Approximate values from a learned model for materials that may not exist.

Task: estimate the ML-r²SCAN result for double perovskite LiSm$_{2}$OsO$_{6}$ (evaluated at temperature T = 300 K).
Answer: lattice thermal conductivity κ$_{L}$ 3.7 W/(m·K)

Task: estimate the ML-r²SCAN result for MgBe$_{7}$Se$_{8}$ in F$\bar{4}$3m (evaluated at temperature T = 300 K).
Answer: lattice thermal conductivity κ$_{L}$ 37 W/(m·K)

Q: What does ML-r²SCAN give for ordered BeSn$_{0.5}$Ge$_{0.5}$P$_{2}$ in I$\bar{4}$ (evaluated at temperature T = 300 K)?
A: The lattice thermal conductivity κ$_{L}$ is 41 W/(m·K).

Task: estimate the ML-r²SCAN+rVV10 result for PtGe$_{2}$Te$_{2}$S$_{2}$ in C2/m (evaluated at temperature T = 300 K).
Answer: lattice thermal conductivity κ$_{L}$ 11.6 W/(m·K)

Task: estimate the ML-r²SCAN result for K2CeSe3 in C2/m (at 300 K).
Answer: lattice thermal conductivity κ$_{L}$ 1.64 W/(m·K)

Q: What does ML-r²SCAN give for LaBi$_{2}$InO$_{6}$ in P2$_{1}$/c (evaluated at temperature T = 300 K)?
A: The lattice thermal conductivity κ$_{L}$ is 2.21 W/(m·K).

Q: What does ML-r²SCAN give for CaHf$_{3}$O$_{8}$ in P1 (evaluated at temperature T = 300 K)?
A: The lattice thermal conductivity κ$_{L}$ is 5.9 W/(m·K).

Q: What does ML-r²SCAN+U give for CuCo$_{2}$(AsO$_{4}$)$_{2}$ in P$\bar{1}$ (evaluated at temperature T = 300 K)?
A: The lattice thermal conductivity κ$_{L}$ is 7.8 W/(m·K).

Task: estimate the ML-r²SCAN result for V$_{2}$Si$_{2}$Au$_{2}$O$_{11}$ in I4$_{1}$/amd (evaluated at temperature T = 300 K).
Answer: lattice thermal conductivity κ$_{L}$ 3.40 W/(m·K)

Q: What does ML-r²SCAN+U give for AsNbO$_{4}$ in C2/m (evaluated at temperature T = 300 K)?
A: The lattice thermal conductivity κ$_{L}$ is 3.9 W/(m·K).

Q: What does ML-r²SCAN+rVV10 give for Ba$_{2}$BiFeS$_{5}$ in Pnma (evaluated at temperature T = 300 K)?
A: The lattice thermal conductivity κ$_{L}$ is 1.48 W/(m·K).

Q: What does ML-r²SCAN give for Zn$_{7}$AlOF$_{15}$ in Pmm2 (evaluated at temperature T = 300 K)?
A: The lattice thermal conductivity κ$_{L}$ is 3.04 W/(m·K).